Estimated by a model fitted to DFT

| Formula | Functional | Ideal work of separation [J m-2] |
|---|---|---|
| film of TiAlN2 (110) [rock salt (100)] on TaB2 (10-11) | surrogate r2SCAN+rVV10 | 1.6 |